compound; space group; system; theory; remark; result
Ag2CoFeO4; P-3m1; -; ML-r2SCAN+U; -; electron mass (in the ab plane) 1.6 m_e
C6H18Cl4CoNb2; P-1; -; ML-r2SCAN+rVV10; -; magnetisation 0.05 T
beta-RbSmMo2O8; -; Mo-on-Sm antisite (Mo(Sm)), at the chemical potential limit most favorable to the defect; ML-r2SCAN with HSE06 band edges; further charges may be stable; formation energy with Fermi level at valence band top (charge 0) 1.4 eV
ZrFeRhSi; Pmmm; -; ML-r2SCAN; -; wavelength (dip in reflectance) 526 nm
FrKGa2H8; R-3; -; ML-r2SCAN; -; r2SCAN gap without the coupling 5.4 eV
Mg3Sb4Si(BF4)4F18; R3; -; ML-HSE06; -; estimated band gap with spin-orbit coupling 6.7 eV
Hf2CS2; P-3m1; -; ML-r2SCAN; -; formation energy with spin-orbit coupling -1.4 eV/atom
Ca2Sc3InIr3; Immm; -; ML-r2SCAN; -; reflectance (650 nm) 51 %